At the ML-r2SCAN+rVV10 level, the (101) face of O4SeW (space group I4_1/a) shows an ionization energy of 6.67 eV.
According to ML-r2SCAN+rVV10 with HSE06 band edges, I4/mmm In(110) on I-42d ZnSiAs2(110), fit 2 (remark: this method failed a lab check) has an electron barrier of 1.13 eV.
According to an ML model of a dielectric-dependent hybrid + spin-orbit coupling, Ba0.5Ca0.5Hf0.25Ti0.75O3/K0.5Ag0.5NbO3 on PbSnO3(001) (remark: this method failed a lab check) has an electron barrier from the first layer into the second of -0.51 eV.
According to ML-r2SCAN+rVV10, a Fm-3m LaTe(100)/P6_3/mmc NbSe2(0001) stack (remark: this method failed a lab check) has a work of separation of 1.64 J/m².
At the ML-r2SCAN+rVV10 level, Pd(111)/1L-TiS3 shows a unrelaxed work of separation of 1.71 J/m².
According to ML-r2SCAN+rVV10, monolayer h-BN on ZrSiSe has a unrelaxed work of separation of 0.27 J/m².
At the ML-r2SCAN+rVV10 with HSE06 band edges level, I4/mmm Sm2O2Te(103) with an I4/mmm Rb2HgO2(001) overlayer (remark: 4f levels left out) shows a valence offset (film less substrate) of -1.91 eV.
At the ML-HSE06 level, a N_O center in cadmium zinc oxide (CdZn4O5) (space group I-4m2) (remark: further charges may be stable) shows a transition level above valence band (0/-1) of 1.53 eV.
At the ML-r2SCAN level, the (10-12) face of SSb3Se2 (space group P-3m1) shows a surface energy of 0.23 J/m2.
At the ML-HSE06 level, the (101) surface of LaYScAlO6 (space group P42) (from the bulk band edges) shows an ionization energy of 6.43 eV.
According to ML-r2SCAN, a single indium impurity atom in bcc Mg has a heat of solution from its element of -0.27 eV.
According to ML-r2SCAN with hybrid band edges, amorphous In0.8Si0.2O1.6 on monolayer WSe2 (remark: a learned potential made the glass; this method failed a lab check) has an electron barrier of -1.17 eV.
At the ML-r2SCAN+rVV10 level, Ni(100)/1L-PtTe2 shows a unrelaxed work of separation of 1.89 J/m².
According to ML-r2SCAN+rVV10, the (201) face of barium zirconium fluoride (Ba2ZrF8) (space group Pnma) has an ionization energy of 8.32 eV.
According to ML-r2SCAN, TiGaSi4SnAs3 (space group P-4m2) has a mean lattice thermal conductivity with one isotope of each element at 300 K by the Boltzmann equation in r2SCAN of 27.3 W/(m K).
According to ML-r2SCAN+D4, AlAsTe3 (space group P-31m) has a static dielectric constant of 52.8.
At the ML-r2SCAN level, lanthanum palladium phosphide (LaPd3P2) (space group C2/m) shows an estimated band gap of 0.00 eV.
According to an ML model of a dielectric-dependent hybrid + spin-orbit coupling, a Ca0.5Pb0.5Zr0.5Hf0.5O3/SrHfO3 heterostructure, strained to SrHfO3 (001) (remark: this method failed a lab check) has an electron barrier from the first layer into the second of 0.51 eV.
At the ML-HSE06 level, a Si_N center in Li8N2Te (space group I4_1md) (remark: further charges may be stable) shows a transition level above valence band (0/-1) of 2.09 eV.
According to ML-HSE06, amorphous Si75Ta15Al10 oxynitride with 27% N (remark: a learned potential made the glass) has an estimated gap with tail states of 3.61 eV.
According to ML-r2SCAN+rVV10 with HSE06 band edges, Pm-3m YPd3(110)/Ia-3 In2O3(110) (remark: this method failed a lab check) has an electron barrier of -0.34 eV.
At the ML-r2SCAN+U level, iron tantalum vanadium oxide (FeTaVO6) (space group I4_1md) shows a bulk modulus of 226 GPa.
According to ML-r2SCAN+rVV10, Ca3S5Si (space group Pnma) (remark: without LO-TO splitting) has a highest zone-center phonon frequency of 596 cm-1.
At the ML-r2SCAN+U level, neodymium chromium iridium oxide (Nd8Cr7IrO24) (space group P-1) shows a bulk modulus of 195 GPa.